Calculated results with some random noise added

According to approximate HSE06, the O_i defect with the O interstitial as its nearest neighbour in α-Al2O3 has a transition level above valence band (0/-2) of 4.18 eV.

At the approximate HSE06 level, Ti replacing a Hf atom paired with a H atom at an interstitial site in monoclinic HfO2 shows a thermodynamic 0/-2 level above the valence band of 4.44 eV.